V on Hf's site in Ca6HfO8 [Fm-3m] was studied in ML-DD-RSH-CAM (remark: further charges may be stable), where its transition level above valence band (0/-1) equals 4.03 eV.

amorphous Si68Sn32 oxynitride with 12% N was studied in ML-r2SCAN with HSE06's shift (remark: a learned potential made the glass; this method failed a lab check), where its predicted Tauc gap equals 3.96 eV.

Within ML-r2SCAN on a learned potential's paths, selenium diffusion via vacancies in lutetium tantalum selenide LuTaSe₄ [P2/c] (ion charge: -2, path: the easiest) is found to have a migration barrier of 1.31 eV.

the potassium cobalt hafnium sulfide KCoHfS₃ [P2₁/m] was studied in ML-r2SCAN, where its mean electron effective mass equals 0.81 electron masses.

Within ML-r2SCAN, the Nb-Fe-Cu-Pd compound Nb₇Fe₅Cu₇Pd₅ [C2/m] is found to have a bulk modulus of 178 GPa.

The (131) surface of Y3MoSi [Cmmm] was studied in ML-r2SCAN, where its surface energy equals 1.22 J/m².

Within ML-r2SCAN+rVV10, amorphous Hf–Al–Ti–Si–O (21.2 at.% Hf, 8.3 at.% Al, 3.1 at.% Ti, 2.1 at.% Si and 65.3 at.% O) (remark: a learned potential made the glass) is found to have a density of 7.37 g/cm³.

Within ML-r2SCAN+rVV10, FeSe₂ (010) on a SrSn (010) substrate (remark: this method failed a lab check) is found to have a work of separation of 1.34 J/m².

Within ML-r2SCAN+rVV10 with HSE06 band edges, fluorine replacing tellurium in Cu₂MgSiTe₃S [Cm] (in the growth regime where the defect forms most readily) (remark: further charges may be stable) is found to have a formation energy with Fermi level in mid gap of 2.28 eV.

TlGeSe3 [R-3c] was studied in ML-r2SCAN, where its predicted band gap equals 0.00 eV.

Within ML-r2SCAN+rVV10, amorphous P60Hf29Si11 oxide (remark: a learned potential made the glass) is found to have a density of 3.99 g/cm³.

Within ML-r2SCAN, the lutetium beryllium nitride LuBe₂N₂ [P3̄m1] is found to have a resistivity at 300 K of 16.4 μΩ cm.

Within ML-r2SCAN+rVV10, amorphous Zr–Al–O (28.5 at.% Zr, 5.8 at.% Al and 65.7 at.% O) (remark: a learned potential made the glass) is found to have a density of 5.21 g/cm³.

Within ML-r2SCAN, CePoO₄(101̄2) [P3̄m1] is found to have a surface energy of 0.59 J/m².

Within ML-r2SCAN, CsScP2Se6 [P-1] is found to have an electronic permittivity by r2SCAN of 5.62.

the Hf-Al-Sn compound Hf₆Al₃Sn [R32] was studied in ML-r2SCAN, where its predicted band gap equals 0.00 eV.

In0.1875Ga0.8125As0.1875Sb0.8125/InAs on InAs0.625P0.375(001) was studied in ML-HSE06+SOC (remark: this method failed a lab check), where its electron barrier from the first layer into the second equals -0.68 eV.

Within ML-r2SCANh, CdMg3O4 [P3m1] is found to have a static dielectric constant of 7.0.

Within ML-r2SCAN+rVV10, amorphous InSnSe (atomic ratio In:Sn:Se = 13:5:82) (remark: a learned potential made the glass) is found to have a density of 4.82 g/cm³.

amorphous Tl0.9Al0.1O1.5 on 4H-SiC was studied in ML-r2SCAN with hybrid band edges (remark: a learned potential made the glass; this method failed a lab check), where its electron barrier equals -0.86 eV.

a-Ti₀.₉Dy₀.₁O₁.₉₅/GaAs was studied in ML-r2SCAN with hybrid band edges (remark: a learned potential made the glass; this method failed a lab check; 4f levels left out), where its electron barrier equals 0.66 eV.

a-Ga₀.₆Sn₀.₄O₁.₇/GaN was studied in ML-r2SCAN with hybrid band edges (remark: a learned potential made the glass; this method failed a lab check), where its electron barrier equals -0.66 eV.

The (111) surface of Mg13Al16 [I-43m] was studied in ML-r2SCAN, where its work function equals 3.87 eV.

AgNb0.5Sb0.5O3/CaZrO3 on KTaO3(001) was studied in an ML model of a dielectric-dependent hybrid+SOC (remark: this method failed a lab check), where its electron barrier from the first layer into the second equals 2.27 eV.

the calcium manganese germanide CaMnGe [P4/nmm] (300 K) was studied in ML-r2SCAN, where its isotopically pure lattice thermal conductivity equals 7.3 W/(m K).

crystalline MoSc on amorphous ZrO2 was studied in ML-r2SCAN (remark: a learned potential made the glass), where its unrelaxed work of separation equals 4.64 J/m².

Within ML-r2SCAN+rVV10, the sodium lithium chloride Na₅Li₃Cl₈ [R3̄m] is found to have a hole mass of 2.68 m_e.

CuMoTeO₆ [P1̄] was studied in ML-r2SCAN+rVV10 (remark: without LO-TO splitting), where its highest zone-center phonon frequency equals 892 cm⁻¹.

C32H16Cl2TeN8 [P-1] was studied in ML-r2SCAN+rVV10, where its mean electron effective mass equals 4.9 electron masses.

Within ML-r2SCAN, Ga in Ag at 600 K is found to have a free energy of segregation to grain boundaries of -0.19 eV.

GdBIr₂Ru₂ [P6] was studied in ML-r2SCAN, where its plasma frequency equals 3.45 eV.

the GaAs/InGaP (56.25% In) interface, (110) orientation, at the in-plane lattice constant of GaAs was studied in ML-HSE06+SOC (remark: this method failed a lab check), where its hole barrier from the first layer into the second equals 0.42 eV.